# Neural-network predictions (not simulated directly)

## Tc<sub>3</sub>Ag in contact with amorphous HfO<sub>2</sub>
ML-DFT-r2SCAN results
remark: a learned potential made the glass; this method failed a lab check
effective work function: 3.97 eV

## LiAs2Pd12Se9 (P4/m)
ML-DFT-r2SCAN results
plasma frequency: 2.01 eV

## amorphous Y46Si33Ta21 oxide
ML-DFT-HSE06 results
remark: a learned potential made the glass
estimated gap with tail states: 5.23 eV

## a-S<sub>0.46</sub>Ge<sub>0.41</sub>Sb<sub>0.13</sub>
ML-r2SCAN with HSE06's shift results
remark: a learned potential made the glass; this method failed a lab check
estimated Tauc gap: 0.78 eV